{"formula": "diamond (100) covered by YPt2", "xc": "ML-r²SCAN with HSE06 band edges", "remark": "this method failed a lab check", "barrier height ΦBn [eV]": 4.25}
{"formula": "Ba3Cu4P2", "sg": "P-3m1, #164", "xc": "ML-r²SCAN", "plasma energy ħω_p [eV]": 2.52}
{"formula": "MnHgSe2", "sg": "I-42d, #122", "xc": "ML-r²SCAN", "ion-clamped dielectric constant (r²SCAN)": 8.4}
{"formula": "monoclinic Ta2O5 (110)/monoclinic SrGeO3 (10-1), coincidence cell 2", "xc": "ML-r²SCAN+rVV10 with HSE06 band edges", "valence-band offset (Ta2O5 minus SrGeO3) [eV]": 0.69}